{"compound": "amorphous germanium-arsenic-antimony-sulfur (7 at.% Ge, 5 at.% As, 10 at.% Sb and 78 at.% S)", "method": "ML-r2SCAN", "remark": "a learned potential made the glass", "static relative permittivity": 8.1}
{"compound": "PdSbCl2", "space_group": "P-1", "system": "(001) surface", "method": "ML-r2SCAN+rVV10", "ionization potential (IP) [eV]": 6.42}
{"compound": "Pd5HgAs", "space_group": "P4/mmm", "system": "(0 0 1) surface", "method": "ML-r2SCAN", "surface energy [J/m²]": 1.20}
{"compound": "BSbO4", "space_group": "I4_1/a", "method": "ML-HSE06", "E_f [eV/atom]": -1.60}
{"compound": "AlSi2C2N", "space_group": "Pmn2_1", "method": "ML-r2SCAN", "static relative permittivity": 9.4}
{"compound": "amorphous silicon-arsenic-tellurium-selenium (12 at.% Si, 18 at.% As, 63 at.% Te and 7 at.% Se)", "method": "ML-r2SCAN+D3", "remark": "a learned potential made the glass", "form. energy [eV/atom]": 0.05}
{"compound": "Mg3Zr3Zn2HgO12", "space_group": "Fddd", "system": "(1 1 1) surface", "method": "ML-r2SCAN", "ionization potential (IP) [eV]": 5.70}
{"compound": "Mg3Cd2SnGeP10", "space_group": "R-3", "method": "ML-r2SCAN+rVV10", "B_0 [GPa]": 63}